Estimates for ideal, clean interfaces

hexagonal YCu5(0001)/hexagonal MoC(10-11) | surrogate r²SCAN+rVV10 | work per unit area to separate the interface into two free surfaces 3.24 J m-2
α-BiNbO4(010)/wurtzite-derived Zn2PN3(100) | surrogate r²SCAN+rVV10 | work per unit area to separate the interface into two free surfaces 1.15 J m-2
β-W(100)/tetragonal W5Si3(100) | surrogate r²SCAN+rVV10 | work per unit area to separate the interface into two free surfaces 4.34 J m-2
R-3c InF3(10-14) on Cmcm Ta3N5(001) | surrogate r²SCAN+rVV10 | work per unit area to separate the interface into two free surfaces 1.73 J m-2
bcc Nb(110)/cubic Si(111) | surrogate r²SCAN+rVV10 (remark: this method failed a lab check: work of separation) | work per unit area to separate the interface into two free surfaces 3.71 J m-2
α-Al(110)/monoclinic In2Ge2O7(111) | surrogate r²SCAN+rVV10 (remark: this method failed a lab check: work of separation) | work per unit area to separate the interface into two free surfaces 2.66 J m-2
cubic LiI(100)/tetragonal Cu2ZnSiTe4(001) | surrogate r²SCAN+rVV10 | work per unit area to separate the interface into two free surfaces 0.45 J m-2
I4/mcm Ta2Si(101) on P63/mmc Cd(10-10) | surrogate r²SCAN+rVV10 | work per unit area to separate the interface into two free surfaces 2.3 J m-2
tetragonal Ta2Ni(110)/tetragonal Hf2Si(101) | surrogate r²SCAN+rVV10 | work per unit area to separate the interface into two free surfaces 4.56 J m-2
Pm-3m YMg(100) on Fd-3m HfW2(111) | surrogate r²SCAN+rVV10 | work per unit area to separate the interface into two free surfaces 3.38 J m-2
cubic LaSn3(110)/orthorhombic SrNbO3(100) | surrogate r²SCAN+rVV10 | work per unit area to separate the interface into two free surfaces 1.27 J m-2
rhombohedral RbIO3(11-20)/orthorhombic LiC(011) | surrogate r²SCAN+rVV10 | work per unit area to separate the interface into two free surfaces 0.64 J m-2